* Ba₄BiNbO₈ in #65, (100) face: ML-r2SCAN+U ionization energy 3.54 eV
* Li₂Mg₃SnP₄ in #111, (101) face: ML-r2SCAN+rVV10 ionization energy 4.39 eV
* Sc₈TcSi₇O₂₈ in #8, (010) face: ML-r²SCAN ionization energy 5.62 eV
* barium manganese trioxide in #194, (10-10) face: ML-r²SCAN ionization energy 4.16 eV
* trifluorophosphine oxide in #205, (100) face: ML-r2SCAN+rVV10 ionization energy 9.53 eV
* Rb2NiAs2 in Cmcm, (001) surface: ML-r²SCAN ionization energy 1.67 eV
* AgBeGaTe₃ in #122, (110) face: ML-r2SCAN+rVV10 ionization energy 5.40 eV
* ScVTe₂O₈ in #14, (100) face: ML-r2SCAN+rVV10 ionization energy 7.46 eV
* Co₂IrO₄ in #12, (20-1) face: ML-r2SCAN+U+rVV10 ionization energy 4.97 eV
* Fe₇LaO₁₂ in #15, (31-1) face: ML-r²SCAN ionization energy 5.47 eV
* Ag2CdGeS4 in I-42m, (110) surface: ML-r²SCAN ionization energy 6.01 eV
* HfSnSb₂P₂O₁₄ in #58, (011) face: ML-r²SCAN ionization energy 7.49 eV
* MgGaAsTe in R3m, (11-20) surface: ML-r²SCAN ionization energy 5.26 eV
* thallium indium sulfide in #115, (001) face: ML-r2SCAN+rVV10 ionization energy 4.88 eV
* GeMoO₃ in #162, (10-11) face: ML-r²SCAN ionization energy 5.12 eV
* Tl₄TiSe₄ in #14, (100) face: ML-r2SCAN+rVV10 ionization energy 5.02 eV